Output of a DFT surrogate for known or invented materials (not simulated directly):

trigonal K2Al2As2S7 (P-3m1, no. 164), temp. 300 K by ML-r²SCAN -> lattice contribution to thermal conductivity in the isotopically pure limit 1.08 W m⁻¹ K⁻¹
K2CuAs (Cmcm), at 300 K by ML-r²SCAN -> lattice contribution to thermal conductivity in the isotopically pure limit 1.42 W m⁻¹ K⁻¹
hexagonal Ba5CuAs3 (P63/mcm, no. 193) by ML-r²SCAN -> direction-averaged phonon thermal conductivity of the isotopically pure crystal at 300 K from the Boltzmann transport equation with r2SCAN 0.79 W m⁻¹ K⁻¹
La4MnOS6 (P-1), at 300 K by ML-r²SCAN -> lattice contribution to thermal conductivity in the isotopically pure limit 0.95 W m⁻¹ K⁻¹
orthorhombic MgSc2TiS6 (Pbcn, no. 60), temp. 300 K by ML-r²SCAN -> lattice contribution to thermal conductivity in the isotopically pure limit 2.57 W m⁻¹ K⁻¹
AlO (Imm2), temperature: 300 by ML-r²SCAN -> direction-averaged phonon thermal conductivity of the isotopically pure crystal at 300 K from the Boltzmann transport equation with r2SCAN 51 W m⁻¹ K⁻¹
monoclinic ordered Cs0.5Rb0.5NbTe2 (P21, no. 4) by ML-r²SCAN -> direction-averaged phonon thermal conductivity of the isotopically pure crystal at 300 K from the Boltzmann transport equation with r2SCAN 0.79 W m⁻¹ K⁻¹
orthorhombic Li3AuS2 (Ibam, no. 72), temp. 300 K by ML-r²SCAN -> lattice contribution to thermal conductivity in the isotopically pure limit 3.11 W m⁻¹ K⁻¹
triclinic KScCl4 (P-1, no. 2) by ML-r²SCAN -> direction-averaged phonon thermal conductivity of the isotopically pure crystal at 300 K from the Boltzmann transport equation with r2SCAN 0.64 W m⁻¹ K⁻¹
AlSbO4 (P3121) by ML-r²SCAN -> direction-averaged phonon thermal conductivity of the isotopically pure crystal at 300 K from the Boltzmann transport equation with r2SCAN 4.6 W m⁻¹ K⁻¹
monoclinic LaTmGe2O7 (P21/c, no. 14), temperature: 300 by ML-r²SCAN -> direction-averaged phonon thermal conductivity of the isotopically pure crystal at 300 K from the Boltzmann transport equation with r2SCAN 3.19 W m⁻¹ K⁻¹
cubic TaCoSn (F-43m, no. 216), temperature: 300 by ML-r²SCAN -> direction-averaged phonon thermal conductivity of the isotopically pure crystal at 300 K from the Boltzmann transport equation with r2SCAN 24.1 W m⁻¹ K⁻¹
orthorhombic Sr2MgS3 (Pnma, no. 62) by ML-r²SCAN -> direction-averaged phonon thermal conductivity of the isotopically pure crystal at 300 K from the Boltzmann transport equation with r2SCAN 2.65 W m⁻¹ K⁻¹
triclinic MgTaNiAsO7 (P-1, no. 2), temp. 300 K by ML-r²SCAN -> lattice contribution to thermal conductivity in the isotopically pure limit 6.2 W m⁻¹ K⁻¹
BaRaMgSe3 (Pnma), at 300 K by ML-r2SCAN+rVV10 -> lattice contribution to thermal conductivity in the isotopically pure limit 1.32 W m⁻¹ K⁻¹
orthorhombic Zn3InAs3 (Pnma, no. 62) by ML-r2SCAN+rVV10 -> direction-averaged phonon thermal conductivity of the isotopically pure crystal at 300 K from the Boltzmann transport equation with r2SCAN 1.32 W m⁻¹ K⁻¹